ML estimates for possibly hypothetical materials (not simulated directly):

At the ML-hybrid DFT (HSE06) level, tetragonal Mg$_2$HgCdTe$_4$ (space group I-42m) shows an estimated band gap of 1.87 eV.

According to ML-DFT (r2SCAN), tetragonal Sr$_2$BeSb$_2$(1 0 2) surface (space group P4$_2$/mcm) has an ionisation energy of 3.39 eV.

According to ML-hybrid DFT (HSE06), Cu6NiIr4Rh2 (space group Amm2) has an estimated band gap of 0.00 eV.

According to an ML model of the study of a defect (r2SCAN, against HSE06's band edges), interstitial H in ZnS (space group F-43m) (remark: further charges may be stable) has a formation energy of the defect with the Fermi level at mid-gap, under growth conditions that favour it of 2.16 eV.

According to ML-HSE06 with spin–orbit coupling, GaAs/GaAsP (P content 62.5%) on GaP(001) (remark: this method failed a lab check) has a CBM of GaAs$_{0.375}$P$_{0.625}$ relative to GaAs of 0.08 eV.

At the ML-DFT (r2SCAN) level, the (112) surface of Cd3Co4Hg (space group P-1) shows a WF of 4.24 eV.

According to ML-DFT (r2SCAN), hexagonal Ca$_3$ReH$_7$ (space group P6$_3$/mmc) has a formation energy per atom of -0.59 eV/atom.

According to ML-r2SCAN+rVV10, melt-quenched amorphous TiSbTeSe (atomic ratio Ti:Sb:Te:Se = 19:16:21:44) (remark: a learned potential made the glass) has a ρ of 5.03 g/cm^3.

According to ML-r2SCAN+rVV10 with HSE06 band edges, the LaGa$_2$(10-12) (P6/mmm)/HfO$_2$(010) (Pbca) interface (remark: this method failed a lab check) has an electron Schottky barrier of 1.20 eV.

At the ML-DFT (r2SCAN) level, hexagonal ZrRhSb(20-21) surface (space group P-62m) shows a surface energy of 1.27 J m-2.

According to ML-r2SCAN+rVV10 with HSE06 band edges, a ZrGeO$_4$(103) (I4$_1$/a)/NaRhO$_2$(10-14) (R-3m) heterostructure has a VBM of ZrGeO$_4$ relative to NaRhO$_2$ of -1.94 eV.

At the ML-r2SCAN+rVV10 with HSE06 band edges level, P-6m2 MoP(10-10) on P21/c Ag2SiS3(001) (remark: this method failed a lab check) shows an electron Schottky barrier of 1.59 eV.